Values estimated by a neural network for possibly hypothetical materials (not first-principles results):

* Mo2YBa3O9 (#9): ML-r2SCAN+U and HSE06 size of hydrostatic d 1.89 pC/N
* HgP2 (#33): ML-r²SCAN size of hydrostatic d 1.07 pC/N
* Ba3CuSe4 (#121): ML-r²SCAN size of hydrostatic d 0.58 pC/N
* MgBe3Te4 (I-42m): ML-r2SCAN+rVV10 and r2SCAN size of hydrostatic d 0.00 pC/N
* Zr4TiSi3O16 (C2): ML-r²SCAN size of hydrostatic d 0.52 pC/N
* Mo3NiGaO10 (#1): ML-r2SCAN+U and HSE06 size of hydrostatic d 3.70 pC/N
* FeSb3Ta6O24 (#146): ML-r2SCAN+U and HSE06 size of hydrostatic d 0.45 pC/N
* B2SbAs (I-42d): ML-r2SCAN+rVV10 and r2SCAN size of hydrostatic d 0.00 pC/N
* Zn3Ba4I14 (#189): ML-r²SCAN size of hydrostatic d 0.77 pC/N
* TiCu2Ag2S4 (#121): ML-r²SCAN size of hydrostatic d 0.00 pC/N
* SrCu2Ga2N4 (Cm): ML-r²SCAN size of hydrostatic d 1.50 pC/N
* AlLiSe2 (#122): ML-r2SCAN+rVV10 and r2SCAN size of hydrostatic d 0.06 pC/N
* GdBiAs2O8 (#119): ML-r²SCAN size of hydrostatic d 0.04 pC/N
* Be2SeS (#5): ML-r2SCAN+rVV10 and r2SCAN size of hydrostatic d 0.10 pC/N
* SnBaF4 (#9): ML-PBEsol+U size of hydrostatic d 10.57 pC/N
* Sc4SiSe4S4 (#216): ML-r2SCAN+U and PBEsol+U size of hydrostatic d 0.40 pC/N